formula, functional, remark, Schottky barrier Φn [eV]
F-terminated diamond (001) contacted by ScNiGa2, ML-r2SCAN with HSE06 band edges, this method failed a lab check, 0.6
TiNi on F-terminated diamond(110), ML-r2SCAN with HSE06 band edges, this method failed a lab check, 0.9
GaP (001) contacted by Gd3Si5, ML-r2SCAN with HSE06 band edges, this method failed a lab check; 4f levels left out, 0.9
Ta2AlC on AlN(0001), ML-r2SCAN with HSE06 band edges, this method failed a lab check, 2.0
In2AsP (001) contacted by Pd3Sn, ML-r2SCAN with HSE06 band edges, this method failed a lab check, 0.0
4H-SiC (000-1) contacted by TiGe2, ML-r2SCAN with HSE06 band edges, this method failed a lab check, 1.2
V3Pd on SiGe(001), ML-r2SCAN with HSE06 band edges, this method failed a lab check, 0.6
AlN (000-1) contacted by NiGa, ML-r2SCAN with HSE06 band edges, this method failed a lab check, 2.5